crystal; symmetry; system; method; remark; result
RuB2/β-Ga2O3(100); -; -; ML-DFT (r2SCAN); -; energy per unit interface area 1.3 J/m^2
In0.875Ga0.125As0.5Sb0.5–InxAl1−xSb (x = 0.1875) heterointerface, coherently strained to (001)-oriented GaSb; -; -; ML-HSE06 + spin-orbit coupling; this method failed a lab check; VBO (In0.875Ga0.125As0.5Sb0.5 − In0.1875Al0.8125Sb) 0.1 eV
Au3In/Ge(001); -; -; ML-r2SCAN with HSE06 band edges; this method failed a lab check; Schottky barrier Φ_n 0.7 eV
amorphous Si17.5Y9.8Ti7.7O65; -; -; ML-DFT (r2SCAN); a learned potential made the glass; energy of formation -3.2 eV atom⁻¹
amorphous SiSe (atomic ratio Si:Se = 22:78); -; -; ML-r2SCAN+D3; a learned potential made the glass; energy of formation -0.2 eV atom⁻¹
Li2C2O4·8H2O; P-1; -; ML-DFT (r2SCAN); -; estimated E_g 4.2 eV
CrO6Zr2; P-1; (001) surface; ML-r2SCAN+U; -; ionization energy 6.9 eV
In0.3125Al0.6875P/Ge on GaAs(001); -; -; ML-HSE06 + spin-orbit coupling; this method failed a lab check; CBO (Ge − In0.3125Al0.6875P) 0.1 eV
In2O4Sn; Pbca; point defect v_O⁰, O-rich; ML-DFT (r2SCAN); -; E_f 3.8 eV
B2BeNi2O6; I-42m; (001) surface, from the bulk band edges; ML-DFT (r2SCAN); -; ionization energy 6.3 eV
CuH6IrLi2; P-3m1; -; ML-DFT (r2SCAN); -; static k value 13
Br9LiMg2Rb3; P-3m1; -; ML-hybrid DFT (HSE06); -; estimated E_g 0.0 eV
amorphous Co61N13Nb17Ge9; -; -; ML-DFT (r2SCAN); a learned potential made the glass; dens. 8.5 g/cm^3
Mo-terminated Mo3Si(001) with a Pd(001) overlayer; -; -; ML-r2SCAN+rVV10; this method failed a lab check; work of separation W_sep 4.5 J/m^2
C4TcW3; R3m; -; ML-OFR2; -; elastic shear modulus 249 GPa
amorphous Si65Y35 oxynitride with 26% N; -; -; an ML model of a learned potential; -; dens. 3.6 g/cm^3